These calculated values have been blurred a little, so none is exact.

We report the approximate r2SCAN segregation energy (from the interior of GaAs) for F_i at the GaAs/Ge(110) heterointerface (sheet concentration of 1.46×10¹⁴ atoms/cm²) as -0.13 eV.
Density functional theory with approximate HSE06 puts the segregation energy (from the interior of Si) for Na_i at the GaP/Si(001) heterointerface (sheet concentration of 1.69×10¹⁴ atoms/cm²) at about 0.02 eV.
The short answer is that the approximate HSE06 binding energy (positive if they attract) (between neutral defects) for substitutional N on the O site neighboring substitutional P on the Si site in ZrSiO4 (zirconium orthosilicate) (I4_1/amd) is 4.59 eV.
The approximate r2SCAN data give the energy relative to the main interface site (in place of Ge, in the first atomic layer of Si0.25Ge0.75) for Pb_Ge or Pb_Si at the Ge/Si0.25Ge0.75(001) heterointerface (sheet concentration of 1.59×10¹⁴ atoms/cm²) (remark: the alloy is an ordered stand-in) as 0.0 eV.
For Na on Cd's site next to a vacancy of Te in zinc-blende CdTe (F-43m), the approximate HSE06 binding energy (positive if they attract) (between neutral defects) is 1.48 eV.
The approximate HSE06 transition level above valence band (+2/0) for interstitial H neighboring interstitial H in theta-aluminium oxide is about 3.41 eV.
For MnSe(100)/InGaP2(001) [zincblende (100)], the approximate r²SCAN+rVV10 with HSE06 band edges conduction offset (film less substrate) is about 0.1 eV.
Density functional theory with approximate HSE06 puts the binding energy (positive if they attract) (As_Si(+1) + Ga_Si(-1) → As_Si–Ga_Si(0)) for substitutional As on the Si site neighboring substitutional Ga on the Si site in 4H-carborundum at 0.9 eV.
With exchange and correlation described by approximate HSE06 with spin–orbit coupling, the hole barrier from the first layer into the second for the Ge–In0.75Ga0.25P heterointerface on In0.75Ga0.25P(110) is about 1.1 eV.
